Estimated by a model fitted to DFT

3C-carborundum, Cl dopant on a C site adjacent to a Te dopant on a Si site | ML-DFT-HSE06 | binding energy (positive if they attract) (Cl_C(+2) + Te_Si(+2) → Cl_C–Te_Si(+4)) -1.73 eV
hafnium(IV) oxide [Pca21], W dopant on a Hf site adjacent to an O-site vacancy | estimated DFT-HSE06 | binding energy (positive if they attract) (between neutral defects) 0.81 eV
α-quartz silicon(IV) oxide, Be dopant on a Si site adjacent to an Y dopant on a Si site | surrogate DFT-HSE06 | binding energy (positive if they attract) (Be_Si(0) + Y_Si(0) → Be_Si–Y_Si(0)) 2.68 eV
wurtzite GaN [P63mc], Ca on Ga's site next to interstitial Cl | ML-DFT-HSE06 (remark: shallow levels aren't counted) | transition level above valence band (0/-1) 2.78 eV
bixbyite In2O3 [Ia-3], Mo on In's site next to interstitial N | ML-predicted DFT-HSE06 | binding energy (positive if they attract) (Mo_In(+2) + N_i(0) → Mo_In–N_i(+2)) 1.64 eV
ordered Hf0.5Zr0.5O2 [Pc], Mg dopant on a Hf site adjacent to a S dopant on an O site, ordered alloy | estimated DFT-HSE06 (remark: shallow levels aren't counted) | transition level below conduction band (0/-2) 2.93 eV
diamond cubic Si [Fd-3m], Pd on Si's site next to Sb on Si's site | estimated DFT-HSE06 | binding energy (positive if they attract) (Pd_Si(-1) + Sb_Si(+1) → Pd_Si–Sb_Si(0)) 0.56 eV
corundum (aluminum(III) oxide), Ca dopant on an Al site adjacent to a Ta dopant on an Al site | ML-predicted DFT-HSE06 (remark: shallow levels aren't counted) | transition level above valence band (+2/+1) 0.31 eV